Estimated by a model fitted to DFT

compound, space group, case, method, remark, result
rhombohedral perovskite lanthanum aluminum oxide, -, C–Na complex (C_O–Na_i), ML-predicted HSE06 hybrid DFT, shallow levels aren't counted, (+1/0) level relative to the valence band maximum 2.79 eV
h-boron nitride, No. 194, Ga–Mg complex (Ga_N–Mg_B), surrogate HSE06 hybrid DFT, shallow levels aren't counted, (+2/+1) level relative to the valence band maximum 1.41 eV
alpha-quartz germanium oxide, No. 152, Nb–N complex (Nb_Ge–N_i), ML-predicted HSE06 hybrid DFT, shallow levels aren't counted, (+2/+1) level relative to the valence band maximum 1.67 eV
wurtzite GaN, P63mc, Y on Ga's site next to a vacancy of Ga, estimated HSE06 hybrid DFT, shallow levels aren't counted, (+1/0) level relative to the valence band maximum 0.62 eV
ordered Hf0.5Zr0.5O2, No. 7, "Mg–W complex (Mg_Zr–W_Hf), ordered alloy structure", surrogate HSE06 hybrid DFT, shallow levels aren't counted, (-2/-3) level relative to the valence band maximum 5 eV
InGaZnO4, P2/m, "Hf on Zn's site next to W on Zn's site, an ordered alloy", surrogate HSE06 hybrid DFT, shallow levels aren't counted, (+4/+3) level relative to the valence band maximum 2.14 eV
zinc-blende GaAs, F-43m, S on As's site next to W on Ga's site, estimated HSE06 hybrid DFT, shallow levels aren't counted, (+1/0) level relative to the valence band maximum 0.87 eV
cubic Y2O3, Ia-3, interstitial Be next to interstitial Cu, estimated HSE06 hybrid DFT, shallow levels aren't counted, (+3/+1) level relative to the valence band maximum 3.93 eV
α-aluminium oxide, -, Mo–Zr complex (Mo_Al–Zr_Al), ML-estimated HSE06 hybrid DFT, shallow levels aren't counted, (-1/-2) level relative to the valence band maximum 7.26 eV
monoclinic ZrO2, P21/c, Mg on Zr's site next to Na on Zr's site, ML-HSE06 hybrid DFT, shallow levels aren't counted, (-1/-3) level relative to the valence band maximum 1.64 eV
beta-Ga2O3, C2/m, "vacancy of Ga next to interstitial vanadium (V, which isn't a vacancy)", ML-HSE06 hybrid DFT, shallow levels aren't counted, (+3/+2) level relative to the valence band maximum 0.43 eV
zincite (zinc(II) oxide), -, Ni–N complex (Ni_Zn–N_i), surrogate HSE06 hybrid DFT, shallow levels aren't counted, (0/-1) level relative to the valence band maximum 1.83 eV
rutile stannic oxide, No. 136, Sc–vacancy complex (Sc_Sn–V_Sn), ML-estimated HSE06 hybrid DFT, shallow levels aren't counted, (+1/0) level relative to the valence band maximum 0.8 eV
alpha-quartz SiO2, P3221, N on O's site next to Sr on Si's site, ML-predicted HSE06 hybrid DFT, shallow levels aren't counted, (+1/0) level relative to the valence band maximum 2.41 eV
anatase TiO2, I41/amd, Mn on Ti's site next to Te on O's site, surrogate HSE06 hybrid DFT, shallow levels aren't counted, (0/-1) level relative to the valence band maximum 2.3 eV
C, Fd-3m, Zn on C's site next to interstitial Be, ML-HSE06 hybrid DFT, shallow levels aren't counted, (+1/0) level relative to the valence band maximum 0.9 eV